Estimated by a model fitted to DFT

zircon (ZrSiO₄), defect pair of iron substituting for zirconium and yttrium substituting for silicon | surrogate DFT-HSE06 (remark: shallow levels aren't counted) | transition level above valence band (+2/+1): 0.21 eV
hafnon (HfSiO₄), defect pair of carbon substituting for silicon and antisite silicon on the hafnium sublattice | estimated DFT-HSE06 | binding energy (positive if they attract) (C_Si(0) + Si_Hf(-2) → C_Si–Si_Hf(-2)): 1.18 eV
ZnO, zinc-vacancy-assisted migration of zinc-site strontium, -2 charge state | estimated DFT-r2SCAN | migration barrier: 1.48 eV
α-quartz SiO₂ in P3₂21, #154, defect pair of nitrogen substituting for oxygen and a vacant silicon site | estimated DFT-HSE06 | binding energy (positive if they attract) (Fermi level at the conduction band's bottom): -2.43 eV
SiC in P6₃mc, #186, carbon-vacancy-assisted migration of carbon-site ruthenium, 4H, neutral | ML-estimated DFT-r2SCAN | migration barrier: 4.42 eV
Si, defect pair of the chlorine interstitial and the hydrogen interstitial | estimated DFT-HSE06 | binding energy (positive if they attract) (Cl_i(+1) + H_i(-1) → Cl_i–H_i(0)): 1.72 eV
monoclinic ZrO₂, defect pair of carbon substituting for zirconium and the potassium interstitial | surrogate DFT-HSE06 (remark: shallow levels aren't counted) | transition level above valence band (+1/-1): 3.91 eV
AlN, defect pair of arsenic substituting for aluminum and a vacant nitrogen site | surrogate DFT-HSE06 | binding energy (positive if they attract) (As_Al(+2) + v_N(+1) → As_Al–v_N(+3)): -0.37 eV
h-BN in P6₃/mmc, #194, defect pair of carbon substituting for boron and selenium substituting for nitrogen | surrogate DFT-HSE06 | binding energy (positive if they attract) (C_B(0) + Se_N(-1) → C_B–Se_N(-1)): 2.09 eV
MgO, defect pair of titanium substituting for magnesium and titanium substituting for magnesium | ML-estimated DFT-HSE06 | binding energy (positive if they attract) (Ti_Mg(0) + Ti_Mg(+1) → Ti_Mg–Ti_Mg(+1)): 0.42 eV
monoclinic HfO2 in P21/c, Mg on Hf's site next to interstitial Co | ML-predicted DFT-HSE06 | binding energy (positive if they attract) (between neutral defects): 6.05 eV
cubic Y₂O₃ in Ia-3, #206, defect pair of nitrogen substituting for oxygen and the beryllium interstitial | ML-predicted DFT-HSE06 | binding energy (positive if they attract) (N_O(+4) + Be_i(+2) → N_O–Be_i(+6)): -1.89 eV
ordered Hf₀.₅Zr₀.₅O₂ in Pc, #7, defect pair of boron substituting for zirconium and the lithium interstitial, an ordered alloy | ML-estimated DFT-HSE06 | binding energy (positive if they attract) (B_Zr(-1) + Li_i(-1) → B_Zr–Li_i(-2)): 1.73 eV
ZnS in F-43m, #216, interstitial bromine diffusion, zinc-blende, -1 charge state | ML-DFT-r2SCAN | migration barrier: 0.64 eV
LiTaO₃ in R3c, #161, oxygen-vacancy-assisted migration of oxygen-site arsenic, rhombohedral, +3 charge state | ML-estimated DFT-r2SCAN | migration barrier: 2.31 eV
rutile TiO₂ in P4₂/mnm, #136, defect pair of the potassium interstitial and the manganese interstitial | surrogate DFT-HSE06 (remark: shallow levels aren't counted) | transition level above valence band (+2/+1): 2.8 eV
corundum (Al₂O₃), defect pair of silicon substituting for aluminum and the chromium interstitial | ML-DFT-HSE06 (remark: shallow levels aren't counted) | transition level above valence band (-1/-2): 7.58 eV
Ge, defect pair of aluminum on a lattice site and the beryllium interstitial | estimated DFT-HSE06 | binding energy (positive if they attract) (Al_Ge(-1) + Be_i(0) → Al_Ge–Be_i(-1)): 0.32 eV
rutile SnO₂, defect pair of the carbon interstitial and the hydrogen interstitial | estimated DFT-HSE06 (remark: shallow levels aren't counted) | transition level above valence band (+3/+1): 1.89 eV
bixbyite In2O3 in Ia-3, Ta on In's site next to interstitial Cl | ML-predicted DFT-HSE06 | binding energy (positive if they attract) (Fermi level at the host's own trapped hole's level): -0.58 eV
rhombohedral LaAlO3 in R-3c, Mn on Al's site next to Mn on La's site | estimated DFT-HSE06 (remark: shallow levels aren't counted) | transition level below conduction band (+1/0): 3.67 eV
β-Si₃N₄, defect pair of hafnium substituting for silicon and phosphorus substituting for silicon | surrogate DFT-HSE06 | binding energy (positive if they attract) (Hf_Si(-1) + P_Si(-1) → Hf_Si–P_Si(-2)): 0.91 eV
alpha-quartz GeO₂ in P3₁21, #152, defect pair of cadmium substituting for germanium and hafnium substituting for germanium | ML-estimated DFT-HSE06 | binding energy (positive if they attract) (Cd_Ge(0) + Hf_Ge(0) → Cd_Ge–Hf_Ge(0)): 0.59 eV
tetragonal SrTiO3 in I4/mcm, S on O's site next to Sc on Ti's site | ML-DFT-HSE06 | binding energy (positive if they attract) (between neutral defects): 0.45 eV